Compound & Space group & Theory & Remark & Minimum lattice thermal conductivity [W/m·K] \\
\hline
As$_{2}$GaSe$_{3}$ & No. 164 & ML-r2SCAN+rVV10 & probably metallic, and in good metals electrons carry most of the heat & 0.448 \\
AuNSr$_{2}$ & No. 160 & ML-r2SCAN meta-GGA & - & 0.473 \\
Al$_{4}$MgO$_{8}$ & No. 12 & ML-r2SCAN+U & - & 2.36 \\
MgNiRu$_{4}$Y$_{2}$ & No. 166 & ML-r2SCAN meta-GGA & probably metallic, and in good metals electrons carry most of the heat & 0.831 \\
La2IrPdSn4 & Amm2 & ML-r2SCAN meta-GGA & probably metallic, and in good metals electrons carry most of the heat & 0.501 \\
Al$_{3}$GeRh$_{4}$ & No. 47 & ML-r2SCAN meta-GGA & probably metallic, and in good metals electrons carry most of the heat & 1.19 \\
Ba$_{3}$MgSb$_{4}$ & No. 123 & ML-r2SCAN meta-GGA & probably metallic, and in good metals electrons carry most of the heat & 0.379 \\
Ca$_{2}$Ga$_{9}$Rh$_{2}$V & No. 139 & ML-r2SCAN meta-GGA & probably metallic, and in good metals electrons carry most of the heat & 0.819 \\
CaGa$_{2}$In & No. 63 & ML-r2SCAN meta-GGA & probably metallic, and in good metals electrons carry most of the heat & 0.571 \\
YCo2NiSi2 & P63/mmc & ML-r2SCAN meta-GGA & probably metallic, and in good metals electrons carry most of the heat & 1.36 \\
Sc5Al2Cu2GeTe6 & I4/mmm & ML-r2SCAN meta-GGA & probably metallic, and in good metals electrons carry most of the heat & 0.672 \\
Au$_{2}$Fe$_{4}$Tm & No. 136 & ML-r2SCAN meta-GGA & probably metallic, and in good metals electrons carry most of the heat & 0.660 \\